Estimates for ideal, clean interfaces

With estimated r2SCAN+rVV10, we obtain for Pm-3m BaMoO3(100) on R-3m KErS2(0001) (remark: this method failed a lab check: work of separation) a work of separation (WoS) of 0.5 J/m2.
With estimated r2SCAN+rVV10, we obtain for copper dialuminide (101)/Ag2BaS2(0001) (remark: this method failed a lab check: work of separation) a work of separation (WoS) of 1.3 J/m2.
With estimated r2SCAN+rVV10, we obtain for Im-3m Na(100) on Fm-3m Yb(100) a work of separation (WoS) of 0.7 J/m2.
With estimated r2SCAN+rVV10, we obtain for Zr5Al3C(0001)/cubic germanium telluride (111) (remark: this method failed a lab check: work of separation) a work of separation (WoS) of 2.5 J/m2.
Calculations on TiRe(111)/Ni3Ge(111) with estimated r2SCAN+rVV10 yield a work of separation (WoS) of 4.2 J/m2.
With estimated r2SCAN+rVV10, we obtain for zinc(0001)/CuPN2(101) (remark: this method failed a lab check: work of separation) a work of separation (WoS) of 2 J/m2.
Calculations on Si3Ge(112) [diamond structure (110)]/tin telluride (110) with estimated r2SCAN+rVV10 yield a work of separation (WoS) of 1.1 J/m2.
With estimated r2SCAN+rVV10, we obtain for indium(001)/yttrium pyrogermanate (001) (remark: this method failed a lab check: work of separation) a work of separation (WoS) of 0.7 J/m2.
With estimated r2SCAN+rVV10, we obtain for lutetium tantalate (010)/SrZnF4(112) a work of separation (WoS) of 1.5 J/m2.
With estimated r2SCAN+rVV10, we obtain for terbium arsenide (100)/IrGe(001) a work of separation (WoS) of 1.7 J/m2.
With estimated r2SCAN+rVV10, we obtain for AuSn(0001)/hexagonal zinc sulfide (10-10) (remark: this method failed a lab check: work of separation) a work of separation (WoS) of 1 J/m2.
With estimated r2SCAN+rVV10, we obtain for TmTl(111)/zirconium digermanide (010) a work of separation (WoS) of 2.4 J/m2.
With estimated r2SCAN+rVV10, we obtain for MnIr(110)/red lead (100) (remark: this method failed a lab check: work of separation) a work of separation (WoS) of 2.5 J/m2.
Calculations on MgPd(110)/cubic germanium telluride (110) with estimated r2SCAN+rVV10 (remark: this method failed a lab check: work of separation) yield a work of separation (WoS) of 1.3 J/m2.
With estimated r2SCAN+rVV10, we obtain for radium fluoride (111)/zinc telluride (111)A a work of separation (WoS) of 0.8 J/m2.
With estimated r2SCAN+rVV10, we obtain for calcium oxide (110) (rock salt structure) covered by nickel(111) (remark: this method failed a lab check: a work of adhesion's change between two substrates) an interfacial cleavage energy of 1.7 J/m2.
With estimated r2SCAN+rVV10, we obtain for Cmc21 BaMgF4(010) on I41/a BaWO4(001) a work of separation (WoS) of 0.6 J/m2.
With estimated r2SCAN+rVV10, we obtain for Fm-3m Th(110) on Pm-3m SrMg(100) a work of separation (WoS) of 1.6 J/m2.
With estimated r2SCAN+rVV10, we obtain for manganese(II) fluoride (101)/TcP3(100) a work of separation (WoS) of 0.7 J/m2.
Calculations on copper diselenide (010)/titanium digermanide (111) with estimated r2SCAN+rVV10 yield a work of separation (WoS) of 1.2 J/m2.
Calculations on dinickel silicide (210) (Co2Si structure) covered by lithium(110) with estimated r2SCAN+rVV10 (remark: this method has passed no lab check, and failed one on pairs that react) yield an interfacial cleavage energy of 2.3 J/m2.
Calculations on Pnma SrZnO2(001) on Fd-3m C(111) with estimated r2SCAN+rVV10 yield a work of separation (WoS) of 3.1 J/m2.
With estimated r2SCAN+rVV10, we obtain for rhombohedral copper aluminum oxide (01-12)/yttrium fluoride (010) a work of separation (WoS) of 0.6 J/m2.
With estimated r2SCAN+rVV10, we obtain for silver(100)/sodium bromide (100) (remark: this method failed a lab check: work of separation) a work of separation (WoS) of 0.4 J/m2.
With estimated r2SCAN+rVV10, we obtain for SrMg2N2(0001)/magnesium fluoride (100) a work of separation (WoS) of 0.6 J/m2.
With estimated r2SCAN+rVV10, we obtain for palladium silicide (0001)/tantalum monoboride (010) a work of separation (WoS) of 4.6 J/m2.
Calculations on indium(110)/CaZnF4(001) with estimated r2SCAN+rVV10 (remark: this method failed a lab check: work of separation) yield a work of separation (WoS) of 0.3 J/m2.
With estimated r2SCAN+rVV10, we obtain for niobium diselenide (0001)/xenon(110) (remark: this method failed a lab check: work of separation) a work of separation (WoS) of 0.2 J/m2.
Calculations on zinc aluminate (111)/rubidium selenide (111) with estimated r2SCAN+rVV10 yield a work of separation (WoS) of 1.8 J/m2.
Calculations on hexagonal cadmium sulfide (10-10)/yttrium tantalate (010) with estimated r2SCAN+rVV10 yield a work of separation (WoS) of 0.6 J/m2.
With estimated r2SCAN+rVV10, we obtain for zinc metatitanate (0001)/rubidium selenide (111) a work of separation (WoS) of 0.7 J/m2.
Calculations on V2GaC(0001)/Nb3Au(100) with estimated r2SCAN+rVV10 yield a work of separation (WoS) of 4.7 J/m2.